ML estimates for possibly hypothetical materials.

Compound, Space group, Theory, Remark, Result
monoclinic MgPtGa6, No. 6, ML-DFT (PBEsol), -, bulk modulus 76 GPa
Sb(0001) on LaGaO3(100) (orthorhombic perovskite structure), -, ML-r2SCAN+rVV10 with HSE06 band edges, -, φ_Bn 2.23 eV
CoW3Li5, I4mm, ML-DFT (r2SCAN), -, bulk resistivity at room temperature 25.8 μΩ cm
amorphous HfZrTiAlOx (Hf:Zr:Ti:Al = 39:31:21:9), -, ML-r2SCAN+rVV10, a learned potential made the glass, modulus of elasticity 140 GPa
I-42d CuBS2(101) on P63/mmc Mo2GaC(0001), -, ML-r2SCAN+rVV10, this method failed a lab check, W_sep 2.86 J/m^2
amorphous TeAlSiOx (Te:Al:Si = 53:33:14), -, ML-r2SCAN+rVV10, a learned potential made the glass, mass density (ρ) 4.41 g cm⁻³
"junction between Ge and Si1−xGex (x = 0.0625), coherently strained to (001)-oriented Si0.59Ge0.41", -, ML-HSE06 with spin–orbit coupling, this method failed a lab check, conduction band offset E_c(Si0.9375Ge0.0625) − E_c(Ge) -0.59 eV
"junction between β-Ga2O3 and β-AlGaO3, coherently strained to (010)-oriented β-In0.25Ga1.75O3", -, an ML model of a dielectric-dependent hybrid with spin–orbit coupling, this method failed a lab check, valence band offset E_v(β-Ga2O3) − E_v(β-AlGaO3) 0.02 eV